Values estimated by a neural network for possibly hypothetical materials:

With ML-DFT-r2SCAN, we obtain for monoclinic ErLu6GaTe12 in Pm a mean lattice thermal conductivity with one isotope of each element at 300 K by the Boltzmann equation in r2SCAN of 1.42 W/(m K).
With ML-DFT-r2SCAN, we obtain for triclinic CdSiN2 in P-1 (at 300 kelvin) an isotopically pure lattice thermal conductivity of 14.5 W/(m K).
With ML-DFT-r2SCAN, we obtain for triclinic Zr7SnO16 in P1 (at 300 kelvin) an isotopically pure lattice thermal conductivity of 5.5 W/(m K).
Calculations on tetragonal BeAl2SiN4 in I-42m with ML-r2SCAN+rVV10 yield a mean lattice thermal conductivity with one isotope of each element at 300 K by the Boltzmann equation in r2SCAN of 123 W/(m K).
Calculations on triclinic Ba2Y2CaTi3O12 in P1 with ML-DFT-r2SCAN yield a mean lattice thermal conductivity with one isotope of each element at 300 K by the Boltzmann equation in r2SCAN of 1.89 W/(m K).
Calculations on orthorhombic Y2AlAsN2 in Pnma (at 300 kelvin) with ML-DFT-r2SCAN yield an isotopically pure lattice thermal conductivity of 7.4 W/(m K).
Calculations on hexagonal ordered CdGe0.5Si0.5N2 in P6_3/mmc (at 300 kelvin) with ML-DFT-r2SCAN yield an isotopically pure lattice thermal conductivity of 21.6 W/(m K).
With ML-r2SCAN+rVV10, we obtain for cubic MgGaSe2 in P2_13 a mean lattice thermal conductivity with one isotope of each element at 300 K by the Boltzmann equation in r2SCAN of 1.65 W/(m K).
With ML-DFT-r2SCAN, we obtain for monoclinic RbLuP2O7 in P2_1/c (at 300 kelvin) an isotopically pure lattice thermal conductivity of 0.79 W/(m K).
With ML-DFT-r2SCAN, we obtain for orthorhombic Hg4P2Se3 in P222_1 a mean lattice thermal conductivity with one isotope of each element at 300 K by the Boltzmann equation in r2SCAN of 0.39 W/(m K).
Calculations on trigonal Mg5Ge2O8F2 in P31m (at 300 kelvin) with ML-DFT-r2SCAN yield an isotopically pure lattice thermal conductivity of 14.4 W/(m K).
With ML-DFT-r2SCAN, we obtain for orthorhombic Ti4BeAl8N14 in Pnma (at 300 kelvin) an isotopically pure lattice thermal conductivity of 24.9 W/(m K).